Properties predicted by machine learning for known or invented materials (not first-principles results)

At the ML-r2SCAN+rVV10 with HSE06 band edges level, the zircon-structured zirconium silicate (100)/titanium nitride (001) interface shows an electron barrier of 1.19 eV.

According to ML-r2SCAN+rVV10, P-4m2 CdZnTe2(001) [zincblende (100)] on Fm-3m SrF2(111) (remark: this method failed a lab check) has a work of separation of 0.37 J/m².

According to ML-r²SCAN, monoclinic Sc6FeZn3 (P21/m) has a formation energy of -0.21 eV/atom.

According to ML-r2SCAN+rVV10 with HSE06 band edges, an Al_Zn center in orthorhombic Cd2ZnSe3 (Imm2) (in the growth that favours it most) (remark: further charges may be stable) has a formation energy with Fermi level in mid gap of -0.54 eV.

At the ML-r2SCAN+rVV10 level, RbNbBrF3 (P-1) shows a mean lattice thermal conductivity with one isotope of each element at 300 K by the Boltzmann equation in r2SCAN of 1.19 W/(m K).

At the ML-r²SCAN level, amorphous Ta62Zn34Hf4 alloy (remark: a learned potential made the glass) shows a density of 13.98 g/cm³.

At the ML-r²SCAN level, hexagonal Ti4AlPb2C2 (P63/mmc) shows a formation energy of -0.58 eV/atom.

According to an ML model of a learned potential, amorphous 96SiO2·4SrO has a density of 2.28 g/cm³.

At the ML model of a dielectric-dependent hybrid+SOC level, CaSnO3/CaZr0.5Ge0.5O3 on KSbO3(001) (remark: this method failed a lab check) shows a hole barrier from the first layer into the second of -0.32 eV.

At the ML-r²SCAN level, triclinic BaMoON2 (P1) shows a bulk modulus of 110 GPa.

According to ML-r²SCAN, orthorhombic Ba2ZnAlF9 (Pnma) has a formation energy of -3.76 eV/atom.

At the ML-r²SCAN level, NaCuB2Se4 (P2221) shows a shear modulus of 24.9 GPa.

At the ML model of a dielectric-dependent hybrid+SOC level, the β-(Al0.75Ga0.25)2O3/β-(In0.125Ga0.875)2O3 interface on a (−201) β-Ga2O3 substrate (remark: this method failed a lab check) shows an electron barrier from the first layer into the second of -1.26 eV.

According to ML-r²SCAN, a neutral V_Se center in monoclinic Mg3TeSe2 (Cc) (Se-rich) has a formation energy of 4.46 eV.

According to ML-r²SCAN, La2H2S (P63/mmc) has a resistivity at 300 K of 36.9 μΩ cm.

According to ML-r2SCANh, orthorhombic ScGeBO5 (P212121) has a static dielectric constant of 10.9.

According to ML-DD-r2SCANH with spin-orbit coupling, orthorhombic CaAl4Se7 (Pmn21) has a predicted band gap of 4.39 eV.

At the ML-r2SCAN+rVV10 level, tetragonal CaMgSi2P4 (I-4) shows a mean lattice thermal conductivity with one isotope of each element at 300 K by the Boltzmann equation in r2SCAN of 3.6 W/(m K).

At the ML-r2SCAN+rVV10 level, a-Ta11Ge8Te43Se38 (remark: a learned potential made the glass) shows a density of 5.41 g/cm³.

According to ML-r²SCAN, iron germanide on zinc selenide (110) has an interface energy of 1.64 J/m².

At the ML-r2SCAN+rVV10 level, amorphous 59.2SiO2·18.3Al2O3·22.5GeO2 (remark: a learned potential made the glass) shows a formation energy of -2.75 eV/atom.

According to ML-HSE06, a Ba_Rb center in tetragonal RbSiNH4F14 (I-4) (remark: further charges may be stable) has a transition level above valence band (+1/0) of 5.57 eV.

According to ML-r2SCAN+rVV10, the (0 0 1) surface of tetragonal Li4Mg2GeSe2 (I-4m2) has an ionization potential of 3.29 eV.

At the ML-r²SCAN level, HfAl3Pb3W21 (I4/mmm) shows a plasma frequency of 3.39 eV.